Estimated by a model fitted to DFT

At the estimated r2SCAN+rVV10 level, Td-TaIrTe₄(001) on cubic ScS(100) shows a work per unit area to separate the interface into two free surfaces of 0.56 J/m².
At the estimated r2SCAN+rVV10 level, bcc W(110) on γ′-Cu₃Al(021) shows a work per unit area to separate the interface into two free surfaces of 4 J/m².
At the estimated r2SCAN+rVV10 level, tetragonal Mo₂B(101) on orthorhombic BaZnF₄(110) (remark: this method failed a lab check: work of separation) shows a work per unit area to separate the interface into two free surfaces of 1.6 J/m².
At the estimated r2SCAN+rVV10 level, cubic AcH₂(111) on cubic PbSe(111) (remark: this method failed a lab check: work of separation) shows a work per unit area to separate the interface into two free surfaces of 0.8 J/m².
At the estimated r2SCAN+rVV10 level, MAX-phase Ti₂AlN(101̄0) on cubic SrMnO₃(110) (remark: this method failed a lab check: work of separation) shows a work per unit area to separate the interface into two free surfaces of 2.38 J/m².
At the estimated r2SCAN+rVV10 level, NiAs-type RhTe(101̄0) on cubic CdS(100) (remark: this method failed a lab check: work of separation) shows a work per unit area to separate the interface into two free surfaces of 0.97 J/m².
At the estimated r2SCAN+rVV10 level, P63/mmc MnTe(10-10) on P63/mmc SrAgP(10-10) shows a work per unit area to separate the interface into two free surfaces of 0.7 J/m².
According to estimated r2SCAN+rVV10, chalcopyrite AgAlTe₂(103) on monoclinic Ba₂Bi₂O₅(011) has a work per unit area to separate the interface into two free surfaces of 0.57 J/m².
At the estimated r2SCAN+rVV10 level, Ga(010)/CaF₂(111) (fluorite structure) (remark: this method failed a lab check: a work of adhesion's change between two substrates) shows a reversible work per unit area to separate the interface into two free surfaces of 0.31 J/m².
At the estimated r2SCAN+rVV10 level, CoAl(110)/YF₃(001) (β-YF3 structure) (remark: this method failed a lab check: a work of adhesion's change between two substrates) shows a reversible work per unit area to separate the interface into two free surfaces of 0.67 J/m².
At the estimated r2SCAN+rVV10 level, 413 MAX phase AlTi₄N₃(0001) on tetragonal MnGa(001) shows a work per unit area to separate the interface into two free surfaces of 4.25 J/m².
At the estimated r2SCAN+rVV10 level, cubic YH₂(111) on fcc Al(111) shows a work per unit area to separate the interface into two free surfaces of 1.53 J/m².
At the estimated r2SCAN+rVV10 level, cubic ScNiSb(110) on cubic CdS(110) shows a work per unit area to separate the interface into two free surfaces of 1.91 J/m².
At the estimated r2SCAN+rVV10 level, monoclinic Al₂O₃(100) on tetragonal NdOBr(001) shows a work per unit area to separate the interface into two free surfaces of 0.28 J/m².
According to estimated r2SCAN+rVV10, tetragonal PdS(110) on cubic MgSe₂(110) has a work per unit area to separate the interface into two free surfaces of 0.7 J/m².
At the estimated r2SCAN+rVV10 level, P6422 TaSi2(10-10) on C2/c SrGa4O7(001) (remark: this method failed a lab check: work of separation) shows a work per unit area to separate the interface into two free surfaces of 2.49 J/m².
At the estimated r2SCAN+rVV10 level, rhombohedral Sr₂NBr(101̄4) on trirutile MgSb₂O₆(101) shows a work per unit area to separate the interface into two free surfaces of 1.45 J/m².
At the estimated r2SCAN+rVV10 level, MAX-phase V₂GaC(0001) on tetragonal Pd₄S(001) shows a work per unit area to separate the interface into two free surfaces of 4.95 J/m².
At the estimated r2SCAN+rVV10 level, rutile IrO₂(101) on hexagonal Sr(101̄0) shows a work per unit area to separate the interface into two free surfaces of 3.35 J/m².
At the estimated r2SCAN+rVV10 level, fcc Th(100) on orthorhombic Rb₂Se₃(010) (remark: this method failed a lab check: work of separation) shows a work per unit area to separate the interface into two free surfaces of 2.13 J/m².
According to estimated r2SCAN+rVV10, P4/mcc NbTe4(110) on Pm-3m ScRh3(110) has a work per unit area to separate the interface into two free surfaces of 2.17 J/m².
At the estimated r2SCAN+rVV10 level, rhombohedral NiS(101̄1) on orthorhombic Te₂SO₇(010) (remark: this method failed a lab check: work of separation) shows a work per unit area to separate the interface into two free surfaces of 0.26 J/m².
According to estimated r2SCAN+rVV10, fcc Al(111) on cubic TbNiSb(110) (remark: this method failed a lab check: work of separation) has a work per unit area to separate the interface into two free surfaces of 1.84 J/m².
At the estimated r2SCAN+rVV10 level, tetragonal CuAl₂(110) on chalcopyrite CuBS₂(103) (remark: this method failed a lab check: work of separation) shows a work per unit area to separate the interface into two free surfaces of 1.25 J/m².
According to estimated r2SCAN+rVV10, P63/mmc TaS2(0001) on P41212 TeO2(101) (remark: this method failed a lab check: work of separation) has a work per unit area to separate the interface into two free surfaces of 0.27 J/m².
According to estimated r2SCAN+rVV10, fcc Co(111) on hexagonal TiSe(101̄0) has a work per unit area to separate the interface into two free surfaces of 2.6 J/m².
At the estimated r2SCAN+rVV10 level, tetragonal MoO₂(101) on monoclinic TiO(001) shows a work per unit area to separate the interface into two free surfaces of 2.82 J/m².
At the estimated r2SCAN+rVV10 level, orthorhombic SnS(100) on tetragonal BaTiO₃(210) shows a work per unit area to separate the interface into two free surfaces of 0.8 J/m².
At the estimated r2SCAN+rVV10 level, cubic ZnGa₂O₄(100) on rhombohedral KErS₂(101̄4) shows a work per unit area to separate the interface into two free surfaces of 1.14 J/m².
At the estimated r2SCAN+rVV10 level, orthorhombic InPO₄(112) on tetragonal SnO₂(100) shows a work per unit area to separate the interface into two free surfaces of 0.64 J/m².
According to estimated r2SCAN+rVV10, cubic YbHg(111) on hexagonal Ru(101̄0) has a work per unit area to separate the interface into two free surfaces of 3.11 J/m².
According to estimated r2SCAN+rVV10, P4/nmm SrHBr(001) on P-3m1 Li2CeN2(0001) has a work per unit area to separate the interface into two free surfaces of 0.25 J/m².